# ML estimates for real and hypothetical materials (not simulated directly)

Within ML-DFT-HSE06, rhombohedral IrSi64 in R-3c is found to have an estimated band gap of 0.2 eV. Within ML-r2SCAN+rVV10 with HSE06 band edges, cubic GaP(110) on top of orthorhombic InPO4(001) is found to have a valence offset (film less substrate) of 1.8 eV. orthorhombic Ta2Hf3La2Br2O13 in Amm2 (at 300 K) was studied in ML-DFT-r2SCAN, where its isotopically pure lattice thermal conductivity equals 4 W/(m K). LiGa2GeSb in R3m was studied in ML-r2SCAN+rVV10, where its shear modulus equals 39 GPa. Within ML-DFT-HSE06, the (110) surface of orthorhombic NbMg2N3 in Cmc21 (from the bulk band edges) is found to have an ionization potential of 5.3 eV. the amorphous SiO2/HfO2 interface modified by an oxide layer of 75 at.% Sc and 25 at.% Mo on a cation basis was studied in ML-DFT-r2SCAN (remark: a learned potential made the glass; this method failed a lab check; the HfO2 is largely crystalline), where its threshold shift equals -0.15 V. Within ML-DFT-r2SCAN, amorphous N65B35 (remark: a learned potential made the glass) is found to have a formation energy of -0.9 eV/atom. monoclinic MoErO4Cl in Pc was studied in ML-DFT-r2SCAN (remark: 4f levels left out), where its estimated band gap equals 2.9 eV. C in hcp Co at 550 K was studied in ML-DFT-r2SCAN, where its free energy of segregation to grain boundaries equals -0.6 eV. Within ML-r2SCAN+rVV10 with HSE06 band edges, the hexagonal Ho(10-11)/cubic BN(111)B interface (remark: this method failed a lab check; 4f levels left out) is found to have an electron barrier of 3.3 eV. monoclinic Pd8As2S in C2/m was studied in ML-DFT-r2SCAN, where its plasma frequency equals 3.5 eV. Within ML-r2SCAN with HSE06 band edges, a Fe3Si contact on α-Ga2O3(0001) (remark: this method failed a lab check) is found to have an electron barrier of 0.7 eV. hexagonal ErFrS2 in P63/mmc was studied in ML-r2SCAN and r2SCAN+rVV10, where its electronic permittivity equals 4.8. Within ML-DFT-r2SCAN, the (100) surface of monoclinic RhGeTe in P21/c is found to have a surface energy of 0.8 J/m². A Sb_Sn center in tetragonal SnTiO4 in I41md was studied in ML-DFT-HSE06 (remark: further charges may be stable), where its transition level above valence band (+1/0) equals 3.1 eV. Within ML-r2SCAN+rVV10 with HSE06 band edges, Cmce Bi2TeO6(110) on I-42d CuGaS2(101) is found to have a valence offset (film less substrate) of -2.1 eV. Within ML-DFT-r2SCAN, the (112) surface of tetragonal Mg2LaLi in P42/mmc is found to have a surface energy of 0.8 J/m². Within ML-r2SCAN+rVV10, N-Al glass (9 at.% Al, balance N, ρ = 2.168 g/cm³) (remark: a learned potential made the glass) is found to have a formation energy of -0.1 eV/atom. Within ML-DD-RSH-CAM, As on Mg's site in MgZn2Se3 in Imm2 (remark: further charges may be stable) is found to have a transition level above valence band (0/-1) of 2.9 eV. Within ML-DFT-r2SCAN, monoclinic Al2Mo3Ge4 in C2 is found to have a bulk modulus of 180 GPa. Within ML-DFT-r2SCAN, the (110) surface of cubic ordered Ga0.75Al1.25O3 in Ia-3d (from the bulk band edges) is found to have an ionization potential of 8.1 eV. Within ML-DFT-r2SCAN, cubic SnSc3N in Pm-3m is found to have a mean linear thermal expansion at 300 K of 10 ppm/K. Ba6Zn2In6Rh in C2/m was studied in ML-DFT-r2SCAN, where its resistivity at 300 K equals 128 μΩ cm. Within ML-DFT-r2SCAN, Ga in Cu at 450 K is found to have a free energy of segregation to grain boundaries of -0.2 eV. BaTi0.5Ge0.5O3/Ba0.5Sr0.5TiO3 on SrTiO3(001) was studied in an ML model of a dielectric-dependent hybrid with spin–orbit coupling (remark: this method failed a lab check), where its electron barrier from the first layer into the second equals -1.0 eV. Fr2Cs2ZnCdSi2H12 in P63mc was studied in ML-DFT-HSE06, where its estimated band gap equals 3.5 eV. Within ML-DFT-r2SCAN, the Zr–Zn antisite pair in tetragonal ZrZn2O4 in P4322 (charge: 0) is found to have an energy to exchange two nearby atoms of 0.7 eV. the interface between Na(110) and graphite-type C(0001) was studied in ML-r2SCAN+rVV10 (remark: this method failed a lab check), where its work of separation equals 0.5 J/m². Within ML-r2SCAN+rVV10 with HSE06 band edges, the single-layer BiOI/Ta(110) interface (remark: this method failed a lab check) is found to have an electron barrier of -0.6 eV. amorphous Al68Ni32 oxynitride with 22% N was studied in ML-DFT-r2SCAN (remark: a learned potential made the glass), where its static dielectric constant equals 10. Ta-N-Nb glass (31 at.% N and 26 at.% Nb, balance Ta) was studied in ML-DFT-r2SCAN (remark: a learned potential made the glass), where its density equals 12.2 g/cm³. Within ML-r2SCAN+rVV10, Se-Te-Ge-Sb glass (30 at.% Te, 25 at.% Ge and 10 at.% Sb, balance Se) (remark: a learned potential made the glass) is found to have a Young's modulus of 19 GPa.